Neural-network predictions.

La₃Mg₂Pd₅Rh₅ (P1) / ML-DFT (r2SCAN) / G-modulus 36.9 GPa
IrBe₄Al (P6₃mc) / ML-DFT (r2SCAN) / G-modulus 166 GPa